The numbers that follow are not calculations or measurements: all are machine-learned estimates of what the specified method would give. Some random noise has been added.

Modelling a vacancy with one Bi and one C on neighbouring lattice sites in Si (remark: all defects neutral) with ML-estimated HSE06, one finds that the total vacancy-dopant binding energy is 2.4 eV.
Checked the ML-estimated HSE06 binding energy (positive if they attract) (between neutral defects) for Se on Ge's site next to interstitial Ti in diamond-cubic Ge (Fd-3m) and got 1.69 eV.
Note on the Sb(Si)-W(Si) complex in silicon: association energy (neutral defects, isolated defects minus complex) with ML-estimated HSE06 is about 1.2 eV.
Our ML-estimated r2SCAN estimate of the impurity-modified work of separation for TaN-terminated ε-TaN-structured TaN(11-21) covered first with C at 1.11 monolayer coverage and then with Pb(001) (remark: not checked against measurements) is 0.9 J m⁻².
Based on ML-estimated HSE06, the binding energy (positive if they attract) (between neutral defects) for substitutional Ni neighboring substitutional O in germanium is estimated at about 1.0 eV.
For the binding energy (positive if they attract) (between neutral defects) for a Zn_Ge-Znᵢ pair in diamond-cubic Ge (Fd3̄m), the ML-estimated HSE06 value is 1.5 eV.
As for a Ta(Ge)-Ru(i) pair in zinc blende Si0.5Ge0.5 (chemically ordered alloy), the pair binding energy (positive = bound) for neutral defects with ML-estimated HSE06 comes out at 1.54 eV.
Q: What is the ML-estimated r2SCAN work of separation (relaxed separated slabs minus the joined interface, per unit area, with the impurity on its preferred side) for RuAl(110) in contact with IrO2(110) across an interface containing F at 10.0 atoms per nm² (remark: not checked against measurements)? A: 1.09 J m⁻².
For Nb(110) on BaO-terminated BaTiO3(001) with Cr at 3.2 atoms per nm² between them (remark: this method failed a lab check: a work of adhesion's change between two substrates), the relaxed separation energy per unit area expected from ML-estimated r2SCAN+rVV10 is 1.53 J m⁻².
Checked the ML-estimated HSE06 binding energy E_b (energy cost of separating the pair) for neutral pair from neutral constituents for the (Ruᵢ–Ba_Si) defect complex in elemental silicon-I and got 2.56 eV.
Q: What is the ML-estimated r2SCAN segregation energy (best interface site versus semiconductor bulk, negative values favour pile-up) for Ga substituting for Si at an interface site in the Lu (hcp)/Si(100) stack (remark: an idealized interface)? A: -0.9 eV.
ML-estimated HSE06 E_bind (energy cost of separating the pair) for neutral defects for a W-on-Sc substitution adjacent to W at an interstitial site (W(Sc)–Wᵢ) in cubic scandium sesquioxide (Ia3̄, no. 206): 0.62 eV.
Modelling Ni(111) on NiGe(210) with C at 4.0 atoms per nm² trapped beneath the film (remark: not checked against measurements) with ML-estimated r2SCAN, one finds that the relaxed work of separation (impurity left on the energetically preferred surface) is 2.5 J m⁻².
If ML-estimated HSE06 is used for a Co–N defect pair (Co(Si)–N(Ge)) in zinc-blende Si0.5Ge0.5 (compositionally ordered alloy), the resulting complex binding energy for neutral pair from neutral constituents (positive = bound) is about 1.7 eV.
If you need the dopant segregation energy (positive if the dopant prefers the semiconductor interior to every interface site) for an interface between Sn (white tin) and Si(100) containing an interstitial Sc atom (remark: an idealized interface), ML-estimated r2SCAN gives about -2.4 eV.
